# Approximate values from a learned model for known or invented materials (not first-principles results)

Calculations on Ni31Si (No. 139) with ML-r2SCAN meta-GGA yield a predicted band gap of 0.00 eV.